ML-r2SCAN+rVV10 predicts that amorphous Ti-doped WO₃ (9 cation % Ti) (remark: a learned potential made the glass) has a formation energy per atom (E_form) of -2.28 eV per atom.